Estimates from a network trained on simulations for possibly hypothetical materials (not first-principles results)

We ran ML-r2SCAN+rVV10 on orthorhombic gold indium sulfide AuInS₂ (space group Pccm, orthorhombic) and found that its average linear thermal expansion coefficient at room temperature is 9.7 ppm/°C.
We ran ML-r2SCAN, quasi-harmonic to first order on BaY2CuNi6Ge6 (space group R3m) and found that its mean linear thermal expansion coefficient at room temperature from r2SCAN is 13.7 ppm/°C.
When monoclinic intermetallic Ca₃Sc₃Co₄Os₈ (space group C2/m, monoclinic) is calculated with ML-r2SCAN, quasi-harmonic to first order, the mean linear thermal expansion coefficient at room temperature from r2SCAN is 7.6 ppm/°C.
We ran ML-r2SCAN, quasi-harmonic to first order on CaIrO3 (space group Cmcm) and found that its mean linear thermal expansion coefficient at room temperature from r2SCAN is 7.5 ppm/°C.
When hexagonal niobium tin carbide Nb₂SnC (space group P6₃/mmc, hexagonal) is calculated with ML-r2SCAN, the average linear thermal expansion coefficient at room temperature is 7.5 ppm/°C.
When rhombohedral SbAgO₃ (space group R3, rhombohedral) is calculated with ML-r2SCAN, quasi-harmonic to first order, the mean linear thermal expansion coefficient at room temperature from r2SCAN is 8.2 ppm/°C.
When As2O(IrO3)(IrO4) (space group C2/c) is calculated with ML-r2SCAN+rVV10, quasi-harmonic to first order, the mean linear thermal expansion coefficient at room temperature from r2SCAN is 6.4 ppm/°C.
When tetragonal Sc₂SeO₆ (space group P4₂/mnm, tetragonal) is calculated with ML-r2SCAN, quasi-harmonic to first order, the mean linear thermal expansion coefficient at room temperature from r2SCAN is 5.6 ppm/°C.
We ran ML-r2SCAN+rVV10 on rhombohedral Sn₄TeSe₃ (space group R3m, rhombohedral) and found that its average linear thermal expansion coefficient at room temperature is 13.5 ppm/°C.
We ran ML-r2SCAN, quasi-harmonic to first order on trigonal tantalum vanadium boride TaVB (space group P3m1, trigonal) and found that its mean linear thermal expansion coefficient at room temperature from r2SCAN is 5.5 ppm/°C.
When triclinic Ba₄Se₃S (space group P1̄, triclinic) is calculated with ML-r2SCAN, quasi-harmonic to first order, the mean linear thermal expansion coefficient at room temperature from r2SCAN is 13.9 ppm/°C.
We ran ML-r2SCAN, quasi-harmonic to first order on cubic intermetallic YRhBi (space group F4̄3m, cubic) and found that its mean linear thermal expansion coefficient at room temperature from r2SCAN is 11.0 ppm/°C.